Estimated by a model fitted to DFT

According to ML-estimated r2SCAN+rVV10, Pbam Ru5Si3(010) on P6/mmm YGa2(10-11) has a separation work of 3.4 J m⁻².
According to ML-estimated r2SCAN+rVV10, a Sc(0001)/O-terminated PtCoO2(01−11) stack (remark: this method has passed no lab check, and failed one on pairs that react) has an ideal work of separation (W_sep) of 5.15 J m⁻².
According to ML-estimated r2SCAN+rVV10, a tetragonal Mo2B(001)/fcc Rh(100) stack has a separation work of 6.28 J m⁻².
At the ML-estimated r2SCAN+rVV10 level, Cmcm TiSi2(010) on F-43m BN(110) (remark: this method failed a lab check: work of separation) shows a separation work of 2.19 J m⁻².
According to ML-estimated r2SCAN+rVV10, P6/mmm TaB2(0001) on R-3m RbErO2(10-14) (remark: this method failed a lab check: work of separation) has a separation work of 1.28 J m⁻².
At the ML-estimated r2SCAN+rVV10 level, a hexagonal Dy(0001)/tetragonal TaMoN(001) stack shows a separation work of 2.63 J m⁻².
According to ML-estimated r2SCAN+rVV10, a hexagonal La(0001)/orthorhombic PdSi(101) stack has a separation work of 2.83 J m⁻².
At the ML-estimated r2SCAN+rVV10 level, Pm-3m ScRh3(100) on Fm-3m InTe(111) shows a separation work of 2.63 J m⁻².
At the ML-estimated r2SCAN+rVV10 level, a tetragonal Ni2B(110)/orthorhombic Rb2PtS2(011) stack (remark: this method failed a lab check: work of separation) shows a separation work of 1.28 J m⁻².
According to ML-estimated r2SCAN+rVV10, a tetragonal TiAl3(001)/body-centered tetragonal In(101) stack has a separation work of 2.2 J m⁻².
According to ML-estimated r2SCAN+rVV10, a Mg(0001)/V-terminated V3Si(111) stack (remark: this method has passed no lab check, and failed one on pairs that react) has an ideal work of separation (W_sep) of 2.3 J m⁻².
At the ML-estimated r2SCAN+rVV10 level, a Sc(0001)/NaCl(110) stack (remark: this method failed a lab check: a work of adhesion's change between two substrates) shows an ideal work of separation (W_sep) of 0.88 J m⁻².
At the ML-estimated r2SCAN+rVV10 level, a monoclinic CuAl(001)/rhombohedral Cs2O(0001) stack (remark: this method failed a lab check: work of separation) shows a separation work of 0.54 J m⁻².
At the ML-estimated r2SCAN+rVV10 level, P63/mmc Re(10-11) on I4/mmm TiGa3(001) shows a separation work of 5 J m⁻².
According to ML-estimated r2SCAN+rVV10, Im-3m V(110) on I4/mmm KAgO(110) (remark: this method failed a lab check: work of separation) has a separation work of 3.35 J m⁻².
According to ML-estimated r2SCAN+rVV10, a trigonal SiTe2(01-11)/CrB-type TaB(111) stack has a separation work of 2.33 J m⁻².
At the ML-estimated r2SCAN+rVV10 level, a tetragonal HfO2(100)/trigonal SnS2(0001) stack shows a separation work of 0.48 J m⁻².
At the ML-estimated r2SCAN+rVV10 level, a β-Mo2N(001)/cubic ScSe(100) stack shows a separation work of 1.73 J m⁻².
At the ML-estimated r2SCAN+rVV10 level, a γ′-Cu3Al(021)/AlB2-type ThNi2(10-11) stack shows a separation work of 2.88 J m⁻².
At the ML-estimated r2SCAN+rVV10 level, a cubic TiN(100)/trigonal Ti2O(01-11) stack shows a separation work of 2.39 J m⁻².
According to ML-estimated r2SCAN+rVV10, Pm-3m LaZn(110) on P63/mmc Er(0001) has a separation work of 2.16 J m⁻².
According to ML-estimated r2SCAN+rVV10, a trigonal Ta2C(0001)/tetragonal CoPt(101) stack has a separation work of 5.31 J m⁻².
According to ML-estimated r2SCAN+rVV10, a hexagonal NbSe2(0001)/rhombohedral KYS2(10-14) stack (remark: this method failed a lab check: work of separation) has a separation work of 0.41 J m⁻².
At the ML-estimated r2SCAN+rVV10 level, a hexagonal Ru(10-10)/orthorhombic NbB(111) stack shows a separation work of 5.5 J m⁻².
At the ML-estimated r2SCAN+rVV10 level, a CsCl-type HoHg(100)/hexagonal Nb5N6(0001) stack shows a separation work of 3.26 J m⁻².
According to ML-estimated r2SCAN+rVV10, a L10 NbIr(101)/marcasite-type CuSe2(010) stack has a separation work of 2.59 J m⁻².
At the ML-estimated r2SCAN+rVV10 level, a trigonal CaMg2Sb2(0001)/cubic Ge(110) stack shows a separation work of 0.94 J m⁻².
At the ML-estimated r2SCAN+rVV10 level, a K(110)/TaB(111) stack (remark: this method has passed no lab check, and failed one on pairs that react) shows an ideal work of separation (W_sep) of 1.06 J m⁻².
According to ML-estimated r2SCAN+rVV10, an orthorhombic CaTi2O4(010)/cubic LaNi2(111) stack has a separation work of 2.02 J m⁻².
According to ML-estimated r2SCAN+rVV10, Fm-3m Al(110) on P6/mmm CoSn(10-10) has a separation work of 2.61 J m⁻².
At the ML-estimated r2SCAN+rVV10 level, a fcc Ag(110)/perovskite GdScO3(001) stack (remark: this method failed a lab check: work of separation) shows a separation work of 1.08 J m⁻².
According to ML-estimated r2SCAN+rVV10, a fcc Al(111)/cubic RbCl(100) stack (remark: this method failed a lab check: work of separation) has a separation work of 0.27 J m⁻².